Q: What does ML-r²SCAN give for CeMgAg₃Sn₁₃Pd₉ (Pnma)?
A: The ε2^inter(2 eV) is 22.2.

Q: What does ML-r²SCAN give for YTa₄Rh₅ (P4/mmm)?
A: The highest plasma frequency ωp in any direction is 5.47 eV.

Task: estimate the ML-r²SCAN result for Ce₂Cu₂Au₃ (Cmcm).
Answer: atomisation energy per atom 4.28 eV per atom

Task: estimate the ML-r²SCAN result for Y₇NiPd₂H (P6̄2m).
Answer: unscreened plasma energy (minimum over polarisation directions) 1.59 eV